InIr2Sn2 (space group Cmcm) / ML-r2SCAN / unscreened Drude ħω_p: 4.21 eV
B2Co2NZn (space group No. 139) / ML-r2SCAN / unscreened Drude ħω_p: 3.01 eV
AuNi2PtSc4 (space group No. 166) / ML-r2SCAN / unscreened Drude ħω_p: 5.22 eV
Pt3Cu8 (space group C2/m) / ML-r2SCAN / unscreened Drude ħω_p: 5.59 eV
PtY5Zn4 (space group No. 123) / ML-r2SCAN / unscreened Drude ħω_p: 3.85 eV
GaRu2Sc3 (space group No. 123) / ML-r2SCAN / unscreened Drude ħω_p: 5.30 eV
Ba4Co10Si3B6 (space group Pmm2) / ML-r2SCAN / unscreened Drude ħω_p: 2.09 eV
AlGa2Ge3La3Mg6 (space group No. 143) / ML-r2SCAN / unscreened Drude ħω_p: 2.07 eV
Al3Cu2PdSc2V (space group No. 38) / ML-r2SCAN / unscreened Drude ħω_p: 2.70 eV
In2La2Pd (space group No. 12) / ML-r2SCAN / unscreened Drude ħω_p: 2.56 eV
BaCo5Si2 (space group No. 71) / ML-r2SCAN / unscreened Drude ħω_p: 3.12 eV
CuSi7Y2 (space group No. 115) / ML-r2SCAN / unscreened Drude ħω_p: 4.79 eV
CaCu2Sn (space group No. 194) / ML-r2SCAN / unscreened Drude ħω_p: 5.25 eV
Hf2SnTa2 (space group No. 127) / ML-r2SCAN / unscreened Drude ħω_p: 3.82 eV
Mg4Zr5 (space group No. 139) / ML-r2SCAN / unscreened Drude ħω_p: 2.78 eV
Ge3InSr2 (space group No. 156) / ML-r2SCAN / unscreened Drude ħω_p: 3.34 eV
NiSr2Zn7 (space group No. 115) / ML-r2SCAN / unscreened Drude ħω_p: 5.24 eV
MoSbW6 (space group No. 1) / ML-r2SCAN / unscreened Drude ħω_p: 3.87 eV
Au3Ca2Ge2In4 (space group No. 65) / ML-r2SCAN / unscreened Drude ħω_p: 5.15 eV
Cr4GaSn2Au3 (space group P-3m1) / ML-r2SCAN / unscreened Drude ħω_p: 3.40 eV
In4NiRhY2 (space group No. 129) / ML-r2SCAN / unscreened Drude ħω_p: 4.16 eV
NiRhSr2 (space group No. 38) / ML-r2SCAN / unscreened Drude ħω_p: 3.00 eV
As6CuS5 (space group No. 12) / ML-r2SCAN / unscreened Drude ħω_p: 1.76 eV
Ni2Sr (space group No. 189) / ML-r2SCAN / unscreened Drude ħω_p: 2.91 eV
CuNiRhZn (space group No. 216) / ML-r2SCAN / unscreened Drude ħω_p: 5.25 eV
AgCaInO10Pd4 (space group No. 25) / ML-r2SCAN / unscreened Drude ħω_p: 1.60 eV
FeInRh (space group No. 63) / ML-r2SCAN / unscreened Drude ħω_p: 4.70 eV
Zn8IrGe2 (space group C2/m) / ML-r2SCAN / unscreened Drude ħω_p: 4.51 eV
CaCu3Al2 (space group P6/mmm) / ML-r2SCAN / unscreened Drude ħω_p: 5.77 eV
Ag2CaNbS3Se (space group No. 11) / ML-r2SCAN / unscreened Drude ħω_p: 1.59 eV
Al3Si2Y3 (space group No. 63) / ML-r2SCAN / unscreened Drude ħω_p: 3.07 eV
PdPt3Ru (space group No. 156) / ML-r2SCAN / unscreened Drude ħω_p: 6.46 eV